ML-r2SCAN meta-GGA gives Y4InSi11N19 in Imm2, #44 an electronic permittivity by r2SCAN of 5.16.
ML-r2SCAN+rVV10 gives BiTh3O2 in P4/mmm, #123 a formation energy of -2.17 eV per atom.
ML-HSE06 on a learned potential's paths predicts that oxygen vacancy diffusion in HfSnO4 in P-1, #2 (ion charge: -2, path: the easiest) has a migration barrier of 0.92 eV.
ML-r2SCAN meta-GGA predicts that Sn5W in C2/m, #12 has a shear modulus of 35.6 GPa.
ML-r2SCAN meta-GGA gives IrSe2 in Pa-3 a plasma frequency of 3.51 eV.
ML-r2SCAN with hybrid band edges gives a film of a-Si0.9Zn0.1O1.9 on 1L-WSe2 (remark: a learned potential made the glass; this method failed a lab check) an electron barrier of 1.81 eV.
ML-r2SCAN meta-GGA predicts that the InS(0001) surface in P63/mmc, #194 has an ionization potential of 6.35 eV.
ML-r2SCAN meta-GGA gives Co–Fe–Zr metallic glass (41 at.% Co, 30 at.% Fe and 29 at.% Zr) (remark: a learned potential made the glass) a density of 7.73 g/cm³.
ML-r2SCAN+rVV10 with HSE06 band edges gives Mg2SiO4 (101) on a CdCl2 (0001) substrate a valence offset (film less substrate) of 2.37 eV.
ML-r2SCAN+U predicts that the KFeP2O7(1 0 -1) surface in P21/c, #14 (from the bulk band edges) has an ionization potential of 7.24 eV.
ML-HSE06 hybrid DFT gives AuTaO4 in P42/mcm, #132 an electronic permittivity of 4.95.
ML-r2SCAN meta-GGA gives the La10Ti9Ga2(0 0 1) surface in Immm, #71 a work function of 2.68 eV.
ML-r2SCAN+rVV10 with HSE06 band edges gives Ba2OTe (001) on a Cu2CdSiTe4 (001) substrate a valence offset (film less substrate) of -0.67 eV.
ML-r2SCAN meta-GGA predicts that amorphous Ta41Ti36Si23 oxide (remark: a learned potential made the glass) has an estimated gap with tail states of 3.23 eV.
ML-r2SCAN meta-GGA predicts that CsTlPbF6 in P42/nmc, #137 has a mean electron effective mass of 1.11 electron masses.
ML-r2SCAN+rVV10 gives BiHBr in P-43m, #215 a plasma frequency of 3.06 eV.